Formula, Space group, System, Functional, Remark, Result
InAlP (In fraction 0.875)–In0.375Al0.5Ga0.125As heterointerface grown on InP(001), -, -, ML-HSE06 with spin–orbit coupling, this method failed a lab check, conduction band offset ΔEc (positive if lower in In0.875Al0.125P) 0.06 eV
crystalline V3TaN4/Al2O3 stack, -, -, ML-r2SCAN meta-GGA, a learned potential made the glass; this method failed a lab check, "effective gate work function φm,eff 3.53 eV"
hexagonal La4OBr6, P63mc, at 300 K, ML-r2SCAN+rVV10, -, monoisotopic lattice thermal conductivity 1.18 W/m·K
TaN-terminated Ta2N(11−21) (ε-Fe2N structure) with a Rh(001) overlayer, -, -, ML-r2SCAN+rVV10, this method failed a lab check, work of interfacial separation per unit area 5.32 J m-2
MgZnS2, I-42d, Mg vacancy, ML-r2SCAN with HSE06 band edges, further charges may be stable, (0/−) acceptor level above the valence band 1.37 eV
HfGeO4(112) (scheelite structure) with a Rh(111) overlayer, -, -, ML-r2SCAN+rVV10, this method failed a lab check, work of interfacial separation per unit area 1.88 J m-2
Na2Mg3F8, Cmcm, -, ML-r2SCAN+rVV10, -, estimated bandgap 7.46 eV
HfUTaCrC2N2, Cm, -, ML-r2SCAN meta-GGA, -, Drude plasma energy ħΩ_p 2.15 eV
EuHoZn2F10, P-1, -, ML-r2SCAN meta-GGA, -, electron effective mass 29 m₀
ZnMgTe (Zn fraction 0.8125)–InSb heterointerface grown on GaSb(001), -, -, ML-HSE06 with spin–orbit coupling, this method failed a lab check, valence band offset ΔEv (positive if lower in InSb) -1.12 eV
triclinic S2FeSe5, P1, -, ML-r2SCAN+rVV10, -, ΔEf -0.07 eV atom⁻¹
C6H8N2O6, C2/c, O vacancy, ML-HSE06 hybrid DFT, further charges may be stable, (+/0) donor level above the valence band 1.11 eV